Estimates for ideal, clean interfaces

With estimated r²SCAN+rVV10, we obtain for K (110) on a fluorite-structured CoSi$_2$ (110) substrate (remark: this method has passed no lab check, and failed one on pairs that react) a work of separation of 1.28 J/m².
With estimated r²SCAN+rVV10, we obtain for cubic LaS (100)/cubic AgCl (110) (remark: this method failed a lab check: work of separation) a work of separation of 1.34 J/m².
Calculations on I-4 Zr3Te(100) on Pnma Sb2S3(100) with estimated r²SCAN+rVV10 (remark: this method failed a lab check: work of separation) yield a work of separation of 2.63 J/m².
Calculations on rhombohedral As (0001)/orthorhombic KAs (010) with estimated r²SCAN+rVV10 (remark: this method failed a lab check: work of separation) yield a work of separation of 0.32 J/m².
Calculations on orthorhombic ScSi (111)/cubic ZrC (100) with estimated r²SCAN+rVV10 yield a work of separation of 2.23 J/m².
With estimated r²SCAN+rVV10, we obtain for I4/mcm Pt3Ge(101) on P63/mmc La(0001) a work of separation of 3.81 J/m².
Calculations on hexagonal Ru (0001) on a cubic K2PtCl6 (111) substrate with estimated r²SCAN+rVV10 (remark: this method failed a lab check: work of separation) yield a work of separation of 0.93 J/m².
Calculations on Cmcm CrB(010) on P21/c Pb2O3(10-1) with estimated r²SCAN+rVV10 (remark: this method failed a lab check: work of separation) yield a work of separation of 3.65 J/m².
Calculations on orthorhombic Ag$_2$O$_3$ (010)/cubic CuI (110) with estimated r²SCAN+rVV10 yield a work of separation of 1.34 J/m².
Calculations on cubic YPd$_3$ (110)/cubic Cu$_2$O (110) with estimated r²SCAN+rVV10 (remark: this method failed a lab check: work of separation) yield a work of separation of 2.92 J/m².
With estimated r²SCAN+rVV10, we obtain for orthorhombic Rb$_2$P$_3$ (111)/cubic C (111) a work of separation of 1.6 J/m².
With estimated r²SCAN+rVV10, we obtain for hexagonal LaCu$_2$ (10$\bar{1}$1)/cubic ScPt (111) a work of separation of 2.64 J/m².
With estimated r²SCAN+rVV10, we obtain for Sn (100) on a bismite-structured Bi$_2$O$_3$ ($\bar{1}$01) substrate (remark: this method failed a lab check: a work of adhesion's change between two substrates) a work of separation of 0.6 J/m².
Calculations on Fm-3m Ir(110) on Im-3m V(100) with estimated r²SCAN+rVV10 yield a work of separation of 6.29 J/m².
Calculations on cubic TbHg (100)/tetragonal Ni$_2$B (110) with estimated r²SCAN+rVV10 yield a work of separation of 4.05 J/m².
With estimated r²SCAN+rVV10, we obtain for P-6m2 WN(10-10) on I-42d AgInSe2(110) (remark: this method failed a lab check: work of separation) a work of separation of 0.42 J/m².
Calculations on orthorhombic YGe (111)/tetragonal CuAl$_2$ (101) with estimated r²SCAN+rVV10 yield a work of separation of 2.08 J/m².
Calculations on trigonal Ta$_2$C (10$\bar{1}$0)/orthorhombic Sr$_2$Si (100) with estimated r²SCAN+rVV10 (remark: this method failed a lab check: work of separation) yield a work of separation of 2.16 J/m².
With estimated r²SCAN+rVV10, we obtain for Ni(001) on AlF3(01−12) (rhombohedral trifluoride structure) (remark: this method failed a lab check: a work of adhesion's change between two substrates) a work of separation of 0.49 J/m².
With estimated r²SCAN+rVV10, we obtain for monoclinic ZrS$_3$ (001)/rhombohedral NdAlO$_3$ (11$\bar{2}$0) a work of separation of 0.52 J/m².
With estimated r²SCAN+rVV10, we obtain for TiO$_2$ (112) [I4$_1$/amd]/orthorhombic FeAs$_2$ (010) a work of separation of 1.26 J/m².
With estimated r²SCAN+rVV10, we obtain for Cmcm ScGe2(010) on C2/m HgCdO2(11-1) (remark: this method failed a lab check: work of separation) a work of separation of 2.73 J/m².
With estimated r²SCAN+rVV10, we obtain for tetragonal Pd$_4$Se (100)/rhombohedral BiFeO$_3$ (11$\bar{2}$0) (remark: this method failed a lab check: work of separation) a work of separation of 1.69 J/m².
With estimated r²SCAN+rVV10, we obtain for orthorhombic Cu$_3$Al (100)/tetragonal AlGaAs$_2$ (100) [zincblende (110)] (remark: this method failed a lab check: work of separation) a work of separation of 1.53 J/m².